Estimates, from a fitted model

For each compound: ML-estimated electron affinity [electronvolts]; ML-estimated highest phonon frequency ω_max [cm⁻¹]; ML-estimated volume per atom [Å³]
ZnH$_2$C$_2$SIN$_3$ 2.57 3445 16.7
SH$_5$N$_2$PbBr$_3$ 3.60 2696 17.6
Be3As2 3.24 602 14.3
Cs2Ca2Te3 1.21 192 43
InCl3 4.31 309 27
CsCl$_{0.7}$I$_{0.3}$ 0.28 110 39
CsEuH$_5$N$_2$Cl$_3$ 3.97 2218 17.7
Rb$_6$GaSb$_3$ 1.61 205 41
H$_6$PbCCl$_3$O 3.11 3199 14.6
CsCu 1.72 169 42
AlZnGeN3 2.89 818 11.1
Mo1.545Ga0.515S3 4.71 464 17.8
Cs$_{0.3}$Rb$_{0.7}$Br 0.57 95.9 41
AuK 2.02 101 30
Rb$_3$PdBr$_7$ 4.48 249 34
Na$_4$CdAs$_2$ 2.64 265 28